Q: What does ML-HSE06 hybrid DFT give for strontium rhodium tantalum oxide (Sr<sub>2</sub>RhTaO<sub>6</sub>) [#87]?
A: The estimated electronic band gap is 2.98 eV.

Q: What does ML-DD-r2SCANH with spin-orbit coupling give for CuBSiTe2Se2 [C2]?
A: The estimated electronic band gap is 1.51 eV.

Q: What does ML-HSE06 hybrid DFT give for rubidium lithium uranium chloride (RbLiUCl<sub>6</sub>) [#163]?
A: The estimated electronic band gap is 3.37 eV.

Q: What does ML-HSE06 hybrid DFT give for FePbF6 [R-3m]?
A: The estimated electronic band gap is 0.85 eV.

Task: estimate the ML-HSE06 hybrid DFT result for In<sub>2</sub>Bi<sub>3</sub> intermetallic [#1].
Answer: estimated electronic band gap 0.00 eV

Q: What does ML-HSE06 hybrid DFT give for Ba<sub>2</sub>Tl<sub>2</sub>I<sub>5</sub>F<sub>5</sub> [#122]?
A: The estimated electronic band gap is 1.48 eV.

Task: estimate the ML-HSE06 hybrid DFT result for cerium hafnium nitride (Ce<sub>3</sub>HfN<sub>6</sub>) [#2].
Answer: estimated electronic band gap 1.89 eV

Task: estimate the ML-HSE06 hybrid DFT result for NaBrF [#139].
Answer: estimated electronic band gap 3.00 eV

Task: estimate the ML-HSE06 hybrid DFT result for Rb<sub>6</sub>Mn<sub>2</sub>Os<sub>3</sub>I<sub>6</sub>F<sub>16</sub> [#149].
Answer: estimated electronic band gap 1.67 eV

Q: What does ML-HSE06 hybrid DFT give for Rb<sub>3</sub>Y<sub>2</sub>ScSe<sub>2</sub>S<sub>4</sub> [#164]?
A: The estimated electronic band gap is 2.57 eV.

Task: estimate the ML-HSE06 hybrid DFT result for C3H3KN10O2 [P-1].
Answer: estimated electronic band gap 4.18 eV

Q: What does ML-HSE06 hybrid DFT give for titanium lead oxide (TiPb<sub>2</sub>O<sub>6</sub>) [#34]?
A: The estimated electronic band gap is 1.84 eV.

Q: What does ML-HSE06 hybrid DFT give for ZrTiCo2Sn2 [Pm]?
A: The estimated electronic band gap is 0.97 eV.

Task: estimate the ML-HSE06 hybrid DFT result for TiRhCoSn<sub>2</sub> intermetallic [#129].
Answer: estimated electronic band gap 0.00 eV

Task: estimate the ML-HSE06 hybrid DFT result for indium antimonide (In<sub>2</sub>Sb) [#225].
Answer: estimated electronic band gap 0.00 eV

Task: estimate the ML-HSE06 hybrid DFT result for Ag5BiF8 [I-4m2].
Answer: estimated electronic band gap 3.28 eV

Q: What does ML-HSE06 hybrid DFT give for BSeNH<sub>2</sub> [#33]?
A: The estimated electronic band gap is 3.88 eV.

Task: estimate the ML-HSE06 hybrid DFT result for strontium copper indium selenide (SrCuInSe<sub>3</sub>) [#11].
Answer: estimated electronic band gap 1.13 eV

Q: What does ML-HSE06 hybrid DFT give for francium potassium indium bromide (Fr<sub>2</sub>KInBr<sub>6</sub>) [#225]?
A: The estimated electronic band gap is 3.68 eV.

Task: estimate the ML-HSE06 hybrid DFT result for rubidium zinc zirconium selenide (Rb<sub>2</sub>ZnZr<sub>2</sub>Se<sub>6</sub>) [#12].
Answer: estimated electronic band gap 1.78 eV

Q: What does ML-HSEsol give for Cd5Pb2HgBr16 [Cm]?
A: The estimated electronic band gap is 2.99 eV.

Task: estimate the ML-HSE06 hybrid DFT result for potassium silver zinc sulfide (KAgZnS<sub>2</sub>) [#67].
Answer: estimated electronic band gap 2.90 eV

Q: What does ML-HSE06 hybrid DFT give for La<sub>4</sub>CoAu intermetallic [#15]?
A: The estimated electronic band gap is 0.00 eV.

Task: estimate the ML-G0W0 with spin-orbit coupling result for Zn4As2O9 [Pmmn].
Answer: estimated electronic band gap 4.28 eV